Learned estimates of DFT results for materials that may not exist (not calculations)

According to ML-r2SCAN, triclinic La6Co51Ge2Ru17 (space group P1) has a least unscreened plasma energy over polarisations of 1.91 eV.

According to ML-r2SCAN, tetragonal intermetallic CaAu2Zn6 (space group P4/mmm) has a least unscreened plasma energy over polarisations of 6.24 eV.

At the ML-r2SCAN level, Y2Mg3Al16Ni3 (space group P3m1) shows a least unscreened plasma energy over polarisations of 2.80 eV.

According to ML-r2SCAN, orthorhombic intermetallic Sr3Ag6Al5 (space group Immm) has a least unscreened plasma energy over polarisations of 3.51 eV.

According to ML-r2SCAN, monoclinic Pd2S3Cu3 (space group C2/m) has a least unscreened plasma energy over polarisations of 1.89 eV.

According to ML-r2SCAN, orthorhombic intermetallic Nb4Fe3Mo (space group Pmmm) has a least unscreened plasma energy over polarisations of 4.07 eV.

According to ML-r2SCAN, NiAs3Ge2 (space group Ibam) has a least unscreened plasma energy over polarisations of 2.56 eV.

According to ML-r2SCAN, orthorhombic intermetallic Ba3ZnGa2Pt4 (space group Pnma) has a least unscreened plasma energy over polarisations of 1.82 eV.

At the ML-r2SCAN level, tetragonal intermetallic ScVIn2 (space group P4/mmm) shows a least unscreened plasma energy over polarisations of 2.13 eV.

At the ML-r2SCAN level, Nb2VZn (space group P4/mmm) shows a least unscreened plasma energy over polarisations of 4.01 eV.

According to ML-r2SCAN, orthorhombic palladium arsenide (Pd3As2) (space group Ibam) has a least unscreened plasma energy over polarisations of 3.74 eV.

At the ML-r2SCAN level, monoclinic La3Ga2SbPd3Pt4 (space group C2/m) shows a least unscreened plasma energy over polarisations of 2.16 eV.

According to ML-r2SCAN, rhombohedral intermetallic BaRh2Ga (space group R-3m) has a least unscreened plasma energy over polarisations of 1.54 eV.

According to ML-r2SCAN, orthorhombic strontium hafnium zirconium nitride (SrHfZr2N4) (space group Imma) has a least unscreened plasma energy over polarisations of 4.65 eV.

At the ML-r2SCAN level, orthorhombic intermetallic Sc6NiHf5 (space group Cmmm) shows a least unscreened plasma energy over polarisations of 2.26 eV.

At the ML-r2SCAN level, tetragonal Au2Ag2NiIn2Mg (space group I4/mmm) shows a least unscreened plasma energy over polarisations of 6.82 eV.

At the ML-r2SCAN level, monoclinic intermetallic CaAuSn (space group P2_1/c) shows a least unscreened plasma energy over polarisations of 2.31 eV.

According to ML-r2SCAN, tetragonal copper beryllium sulfide (CuBeS2) (space group I-42d) has a least unscreened plasma energy over polarisations of 2.99 eV.

According to ML-r2SCAN, Ca2Ru3Al (space group P63/mmc) has a least unscreened plasma energy over polarisations of 3.34 eV.

At the ML-r2SCAN level, hexagonal zirconium magnesium arsenide (ZrMgAs2) (space group P-6m2) shows a least unscreened plasma energy over polarisations of 1.74 eV.

According to ML-r2SCAN, orthorhombic HfAsSe (space group Immm) has a least unscreened plasma energy over polarisations of 1.02 eV.

According to ML-r2SCAN, Nb4RhCu3 (space group P4/mmm) has a least unscreened plasma energy over polarisations of 3.99 eV.

At the ML-r2SCAN level, trigonal Hf4CIn2Ba (space group P-3m1) shows a least unscreened plasma energy over polarisations of 1.52 eV.

At the ML-r2SCAN level, Mg7Bi3N2 (space group Cmmm) shows a least unscreened plasma energy over polarisations of 2.20 eV.